BiMgO(AsO4) (space group P-1), N on O's site; an ML model of the study of a defect (r2SCAN, against HSE06's band edges) (remark: further charges may be stable); defect's formation energy in mid-gap, under the growth that favours it 3.2 eV
GeS2 (space group I-42d), Ag on Ge's site, in the growth that favours it most; ML-r2SCAN with HSE06 band edges (remark: further charges may be stable); formation energy with Fermi level in mid gap 1.9 eV
Ca$_2$SnS$_4$ (space group Cmmm, orthorhombic), Va$_\text{Ca}$ defect, growth conditions most conducive to defect formation; ML-r2SCAN+rVV10 with HSE06 band edges (remark: further charges may be stable); formation energy with Fermi level in mid gap 2.0 eV
LaMg$_3$Bi$_3$ (space group R$\bar{3}$, rhombohedral), Zr$_\text{La}$ defect, growth conditions most conducive to defect formation; ML-r2SCAN+rVV10 with HSE06 band edges (remark: further charges may be stable); formation energy with Fermi level in mid gap 1.2 eV
CsYSe$_2$ (space group R$\bar{3}$m, rhombohedral), Se$_\text{i}$ defect, growth conditions most conducive to defect formation; ML-r2SCAN with HSE06 band edges (remark: further charges may be stable); formation energy with Fermi level in mid gap 1.6 eV
LuSc$_3$O$_6$ (space group C2, monoclinic), Sc$_\text{i}$ defect, growth conditions most conducive to defect formation; ML-r2SCAN with HSE06 band edges (remark: further charges may be stable); formation energy with Fermi level in mid gap -1.2 eV
BaSrMgSb$_2$ (space group Cmc2$_1$, orthorhombic), Ba$_\text{Mg}$ defect, growth conditions most conducive to defect formation; ML-r2SCAN+rVV10 with HSE06 band edges (remark: further charges may be stable); formation energy with Fermi level in mid gap 1.3 eV
CuI (copper iodide) (space group F$\bar{4}$3m, cubic), H$_\text{i}$ defect; an ML model of the study of a defect (r2SCAN, against HSE06's band edges) (remark: further charges may be stable); defect's formation energy in mid-gap, under the growth that favours it 1.5 eV
LiGa$_8$Ag$_3$As$_4$S$_8$ (space group C2/m, monoclinic), Pd$_\text{i}$ defect; an ML model of the study of a defect (r2SCAN, against HSE06's band edges, with one trapped carrier's self-interaction removed) (remark: further charges may be stable); defect's formation energy in mid-gap, under the growth that favours it 1.3 eV
Sn$_3$Ge$_6$TeSe$_6$S$_2$ (space group R$\bar{3}$, rhombohedral), Va$_\text{Se}$ defect, growth conditions most conducive to defect formation; ML-r2SCAN+rVV10 with HSE06 band edges (remark: further charges may be stable); formation energy with Fermi level in mid gap 1.6 eV
Ag$_3$TaS$_4$ (space group P$\bar{4}$3m, cubic), W$_\text{Ta}$ defect, growth conditions most conducive to defect formation; ML-r2SCAN+rVV10 with HSE06 band edges (remark: further charges may be stable); formation energy with Fermi level in mid gap 1.9 eV
Mg6Zn5Sb2As6P2 (space group Cc), Li on Zn's site, in the growth that favours it most; ML-r2SCAN with HSE06 band edges (remark: further charges may be stable); formation energy with Fermi level in mid gap 0.3 eV
ordered MgSe$_{0.8}$S$_{0.2}$ (space group Immm, orthorhombic), Co$_\text{Mg}$ defect, growth conditions most conducive to defect formation; ML-r2SCAN with HSE06 band edges (remark: further charges may be stable); formation energy with Fermi level in mid gap 0.5 eV
Al$_2$S$_3$ (aluminium sulfide) (space group R$\bar{3}$c, rhombohedral), vanadium-for-aluminum substitution; an ML model of the study of a defect (r2SCAN, against HSE06's band edges) (remark: further charges may be stable); defect's formation energy in mid-gap, under the growth that favours it 0.5 eV
C$_{10}$H$_{20}$MgO$_{12}$ (space group P$\bar{1}$, triclinic), Va$_\text{Mg}$ defect, growth conditions most conducive to defect formation; ML-r2SCAN+rVV10 with HSE06 band edges (remark: further charges may be stable); formation energy with Fermi level in mid gap 2.0 eV
YCuTeS (space group P2$_1$/c, monoclinic), Cr$_\text{Y}$ defect, growth conditions most conducive to defect formation; ML-r2SCAN with HSE06 band edges (remark: further charges may be stable); formation energy with Fermi level in mid gap 1.3 eV
BaGe2O5 (space group Cmce), interstitial H, in the growth that favours it most; ML-r2SCAN with HSE06 band edges (remark: further charges may be stable); formation energy with Fermi level in mid gap -0.1 eV
Li$_4$TaP$_3$O$_{12}$ (space group R3, rhombohedral), Li$_\text{Ta}$ defect, growth conditions most conducive to defect formation; ML-r2SCAN with HSE06 band edges (remark: further charges may be stable); formation energy with Fermi level in mid gap 4.0 eV
HgCd$_2$Te$_2$Se (space group Cmc2$_1$, orthorhombic), Ni$_\text{Hg}$ defect, growth conditions most conducive to defect formation; ML-r2SCAN with HSE06 band edges (remark: further charges may be stable); formation energy with Fermi level in mid gap 0.8 eV
wurtzite-stannite copper zinc tin sulfide, Al$_\text{Sn}$ defect, growth conditions most conducive to defect formation; ML-r2SCAN with HSE06 band edges (remark: further charges may be stable); formation energy with Fermi level in mid gap 0.3 eV
CaScGa$_3$S$_7$ (space group P2$_1$, monoclinic), Te$_\text{S}$ defect, growth conditions most conducive to defect formation; ML-r2SCAN with HSE06 band edges (remark: further charges may be stable); formation energy with Fermi level in mid gap 0.4 eV
SrSe (strontium selenide) (space group Fm$\bar{3}$m, cubic), Ti$_\text{Sr}$ defect, growth conditions most conducive to defect formation; ML-r2SCAN+rVV10 with HSE06 band edges (remark: further charges may be stable); formation energy with Fermi level in mid gap 1.0 eV
Ga3AlO6 (space group P-1), interstitial H; an ML model of the study of a defect (r2SCAN, against HSE06's band edges) (remark: further charges may be stable); defect's formation energy in mid-gap, under the growth that favours it 0.3 eV
YCuS$_2$ (space group P$\bar{4}$2$_1$m, tetragonal), S$_\text{Y}$ defect, growth conditions most conducive to defect formation; ML-r2SCAN+rVV10 with HSE06 band edges (remark: further charges may be stable); formation energy with Fermi level in mid gap 1.7 eV